Note: every value here is a machine-learned estimate of the named method's result; none was calculated or measured. Some random noise has been added.

The predicted interfacial segregation energy for niobium at an interstitial site placed at the palladium-on-SiGe (110) interface (remark: an idealized interface), using surrogate r2SCAN meta-GGA, is -2.0 eV.
The bulk-to-interface transfer energy (dopant energy at the best interface site minus that in the semiconductor) obtained with surrogate r2SCAN meta-GGA for manganese at an interstitial site at the silicon (001) face beneath a layer of amorphous terbium(III) oxide (remark: an idealized interface; a learned potential made the glass) is -0.8 eV.
[surrogate r2SCAN meta-GGA] The minimum segregation energy (interface minus semiconductor interior, at the most favourable site) for fluorine at an interstitial site located at the SiGe (110)/strontium monosilicide boundary (remark: an idealized interface) is -1.5 eV.
The surrogate r2SCAN meta-GGA prediction for the segregation energy (best interface site versus semiconductor bulk, negative values favour pile-up) of aluminum at a site normally held by Si in the interfacial region of rhenium/silicon (110) (remark: an idealized interface) is -1.7 eV.
The short answer is that the surrogate r2SCAN meta-GGA interfacial dopant segregation energy for a single sodium interstitial at an interface site in the trimolybdenum silicide/SiGe (110) stack (remark: an idealized interface) is -0.9 eV.
